Values estimated by a neural network

ML-r2SCAN+U run on Sr6Y3Ga8FeO22 (space group P2/m) finished: rigidity modulus = 66 GPa
ML-r2SCAN+U run on Ag2SrAlF7 (space group Imma) finished: rigidity modulus = 23.8 GPa
ML-r2SCAN+rVV10 run on RbAc2CuS4 (space group Cmcm) finished: rigidity modulus = 24.1 GPa
ML-r2SCAN+rVV10 run on SrGa2Fe4W2Au2 (space group P4) finished: rigidity modulus = 47.0 GPa
ML-r2SCAN run on Cr5As4Ir6S12O18 (space group Cm) finished: rigidity modulus = 41.4 GPa
ML-r2SCAN run on PuAs (space group R-3m) finished: rigidity modulus = 42.5 GPa
ML-r2SCAN run on AlRuGa (space group P-62m) finished: rigidity modulus = 85 GPa
ML-r2SCAN run on Cd2Sn3O8 (space group P4332) finished: rigidity modulus = 35.5 GPa